Surrogate-model predictions

compound, symmetry, case, functional, remark, result
hexagonal gallium nitride, -, Hf replacing Ga adjacent to a vacant Ga site, ML-HSE06, shallow levels aren't counted, transition level above valence band (-1/-2) 1.83 eV
boron nitride, "F-43m, #216", C replacing B adjacent to La replacing B, ML-estimated HSE06, -, binding energy (positive if they attract) (between neutral defects) 0.94 eV
corundum alumina, -, "migration of the Hf interstitial, neutral", ML-estimated HSE06, -, migration barrier 2.15 eV
fluorite ceria, -, Si replacing Ce adjacent to a native Ce interstitial, ML-estimated HSE06, shallow levels aren't counted, transition level above valence band (+1/0) 3.49 eV
zinc blende Si0.5Ge0.5, -, "C replacing Si adjacent to Pd replacing Si, an ordered alloy", estimated HSE06, shallow levels aren't counted, transition level above valence band (+1/0) 0.08 eV
zinc-blende GaAs, F-43m, Cl on As's site next to Re on Ga's site, ML-HSE06, -, binding energy (positive if they attract) (Cl_As(0) + Re_Ga(0) → Cl_As–Re_Ga(0)) 0.99 eV
ordered ferroelectric Hf0.5Zr0.5O2, -, "migration of the As interstitial, +3 charge state", ML-predicted r2SCAN, -, migration barrier 1.94 eV
bixbyite indium oxide, "Ia-3, #206", Ga replacing O adjacent to Sn replacing In, surrogate HSE06, -, binding energy (positive if they attract) (Ga_O(0) + Sn_In(+1) → Ga_O–Sn_In(+1)) 0.45 eV
carbon, "Fd-3m, #227", substitutional P dopant adjacent to the Cr interstitial, ML-estimated HSE06, shallow levels aren't counted, transition level above valence band (+1/0) 3.26 eV
rock salt titanium carbide, -, Ta–vacancy pair moving on the C sublattice, estimated r2SCAN, -, migration barrier 4.98 eV
cubic scandium oxide, "Ia-3, #206", Se replacing O adjacent to the vanadium interstitial, estimated HSE06, -, binding energy (positive if they attract) (Fermi level at the conduction band's bottom) 0.59 eV
tetragonal strontium titanate, "I4/mcm, #140", P replacing O adjacent to the Co interstitial, surrogate HSE06, -, binding energy (positive if they attract) (Fermi level at the host's own trapped hole's level) -1.78 eV